intermetallic Ti$_3$MoGa$_2$ in Cmmm, orthorhombic; ML-r2SCAN meta-GGA; v$_t$: 3.25 km s⁻¹